1. Ca$_3$BiN(100)/TeO$_3$(11$\bar{2}$0): ML-r2SCAN+rVV10 (remark: this method failed a lab check) work of separation (WoS) 3.45 J/m2
2. LiCuHgSiS$_4$ (Pc), temperature: 300: ML-r2SCAN+rVV10 average lattice thermal conductivity κ$_L$ at room temperature without isotope scattering (Boltzmann transport equation, r2SCAN) 1.23 W/mK
3. Y$_2$MnSiSe$_4$ (P$\bar{3}$m1), neutral vacant Se site, in the selenium-rich limit: ML-HSE06 defect formation enthalpy ΔH$_f$ 3.61 eV
4. Pm-3m SrTiO3(100) on P3121 BiPO4(10-10): ML-r2SCAN+rVV10 with HSE06 band edges valence band discontinuity ΔE$_v$ (positive if higher in the film) 1.32 eV
5. TiMoC$_2$(10$\bar{1}$0) surface (P6$_3$/mmc): ML-r²SCAN *CO adsorption energy ΔE from r2SCAN -1.86 eV
6. Ti$_4$Ta$_2$O$_{13}$ (Ima2), interstitial Cu atom: an ML model of the study of a defect (r2SCAN, against HSE06's band edges, with one trapped carrier's self-interaction removed) (remark: further charges may be stable) ΔH$_f$ of the defect at E$_F$ = E$_{VBM}$ + E$_g$/2 in its most favorable growth limit -0.33 eV
7. Ga$_2$Sb$_2$As$_2$Se$_9$ (P2$_1$): ML-r2SCAN+rVV10 compression modulus 22.7 GPa
8. sodium germanate (Cmc2$_1$): ML-HSE06 estimated bandgap 4.95 eV
9. CrSb$_5$O$_{12}$ (R$\bar{3}$m), vacant O site: ML-r2SCAN with HSE06 band edges (remark: further charges may be stable) (0/-) acceptor level above the valence band 2.89 eV
10. In0.375Ga0.625Sb/InAs0.0625P0.9375 on AlP0.6875Sb0.3125(001): ML-HSE06 + spin-orbit coupling (remark: this method failed a lab check) conduction band discontinuity ΔE$_c$ (positive if higher in the second layer) -0.12 eV
11. SrO(100) grown on DyNiSb(100): ML-r2SCAN+rVV10 with HSE06 band edges (remark: 4f levels left out) valence band discontinuity ΔE$_v$ (positive if higher in the film) -3.25 eV
12. In$_{0.9375}$Al$_{0.0625}$P/In$_{0.8125}$Ga$_{0.1875}$As$_{0.375}$Sb$_{0.625}$ heterojunction (substrate: GaSb(001)): ML-HSE06 + spin-orbit coupling (remark: this method failed a lab check) valence band discontinuity ΔE$_v$ (positive if higher in the first layer) -0.80 eV